Sr2MnSnO6 [Fm-3m] / ML-DFT-r2SCAN / κL (avg., isotopically pure, 300 K, r2SCAN-BTE): 6.0 W/m·K
non-crystalline 84ZrO2–9WO3–7SiO2 (mol%) / ML-r²SCAN+rVV10 (remark: a learned potential made the glass) / Young's modulus: 120 GPa
CuAu(101)/CaTiO3(100) stack / ML-r²SCAN+rVV10 with HSE06 band edges / Schottky barrier height for electrons: 0.39 eV
CdSSe (Se fraction 0.3125)/In0.0625Al0.9375As0.125Sb0.875 heterojunction, strained to Zn0.25Cd0.75Se (001) / ML-HSE06 + SOC (remark: this method failed a lab check) / valence band offset Ev(CdS0.6875Se0.3125) − Ev(In0.0625Al0.9375As0.125Sb0.875): -1.55 eV
amorphous In47Sn35Zr18 oxide / ML-r²SCAN+rVV10 (remark: a learned potential made the glass) / Young's modulus: 119 GPa
Ti3Rh4Ge4 [Immm] / ML-DFT-r2SCAN / formation energy per atom: -0.68 eV atom⁻¹
Fm-3m Ca(100) on Cm InGa3N4(010) [wurtzite (11-20)] / ML-r²SCAN+rVV10 with HSE06 band edges (remark: this method failed a lab check) / Schottky barrier height for electrons: 0.44 eV
Mo3VB4 [Imm2] / ML-DFT-r2SCAN / formation energy per atom: -0.62 eV atom⁻¹
GaAsSb (Sb fraction 0.5)/AlGaAs (Al fraction 0.375) heterojunction, strained to In0.375Al0.625As (001) / ML-HSE06 + SOC (remark: this method failed a lab check) / conduction band offset Ec(Al0.375Ga0.625As) − Ec(GaAs0.5Sb0.5): 0.08 eV
fluorite CaF2(110) deposited on cubic MgAl2O4(110) / ML-r²SCAN+rVV10 with HSE06 band edges / valence band offset Ev(CaF2) − Ev(MgAl2O4): -2.40 eV
two-layer SnTeS slab / ML-r²SCAN+rVV10 (remark: this method failed a lab check) / interfacial work of separation: 0.267 J/m2
CsGa3Cl8 [C2/m] / ML-r²SCAN+rVV10 / CBM effective mass: 1.74 mₑ
La3InCrS7 [P1], interstitial In / ML-DD-RSH-CAM (remark: further charges may be stable) / (+1/0) level relative to the valence band maximum: 2.04 eV
non-crystalline 57ZnO–23.5MgO–11.7Ga2O3–7.8SnO2 (mol%) / ML-r²SCAN+rVV10 (remark: a learned potential made the glass) / Young's modulus: 105 GPa
non-crystalline 32.5Y2O3–42.4TiO2–25.2HfO2 (mol%) / ML-DFT-r2SCAN (remark: a learned potential made the glass) / DC dielectric constant: 21.6
ScPdCd [P-62m] / ML-DFT (LDA) / formation energy per atom: -0.63 eV atom⁻¹
CaSnSi4O10 [P4/ncc] / ML-DFT-r2SCAN / ion-clamped dielectric constant (r²SCAN): 2.97
Sr2Zn3Ni16Ir2 [Cm] / ML-DFT-r2SCAN / plasma frequency ωp: 2.71 eV
non-crystalline 48.1Ga2O3–51.9SiO2 (mol%) / ML-DFT-r2SCAN (remark: a learned potential made the glass) / predicted band gap (tail states included): 3.57 eV
(10-12) YAlIrO6 surface [P-31c] / ML-DFT-r2SCAN / surface energy: 1.20 J/m2
orthorhombic ZnSiN2(100)/cubic YSb(100) stack / ML-r²SCAN+rVV10 (remark: this method failed a lab check) / separation work: 1.32 J/m2
(010) Ba2Al21Ga12Ag5Sn4 surface [Cm] / ML-RPBE / RPBE-calculated nitrogen adsorption energy ΔE_N*: -0.51 eV
GaP/ZnCdS (Zn fraction 0.3125) heterojunction, strained to GaP (001) / ML-HSE06 + SOC (remark: this method failed a lab check) / valence band offset Ev(GaP) − Ev(Zn0.3125Cd0.6875S): 0.81 eV
CsLi2VO4 [I-42m] / ML-DFT-r2SCAN / CBM effective mass: 3.5 mₑ
trigonal CaCd2As2(10-11) deposited on cubic Ge(110) / ML-r²SCAN+rVV10 with HSE06 band edges / valence band offset Ev(CaCd2As2) − Ev(Ge): -0.35 eV
Na2LiPu6Ag9O18 [P2] / ML-DFT-HSE06 / predicted band gap Eg: 2.32 eV
Na4Fe2Cu3Te2F12 [P21/c] / ML-DFT-HSE06 / electronic part of the relative permittivity (εel): 3.40
Ga2O3 [C2/m], Se_Ga center / ML-DFT-HSE06 (remark: further charges may be stable) / (+1/0) level relative to the valence band maximum: 3.61 eV
VCd7Fe14S2O36 [P2/m] / ML-r²SCAN+U and HSE06 / total (electronic + ionic) dielectric constant: 15.0
MoN [P-6m2], vacancy-mediated N self-diffusion, path: the easiest / ML-r²SCAN on a learned potential's paths / migration barrier: 1.59 eV
amorphous Ga90Ir10 oxide / ML-r²SCAN+rVV10 (remark: a learned potential made the glass) / ΔE_form: -1.99 eV atom⁻¹
non-crystalline Si0.63Zr0.27Ca0.1O0.671N0.82 / ML-r²SCAN+rVV10 (remark: a learned potential made the glass) / mass density: 3.64 g/cm3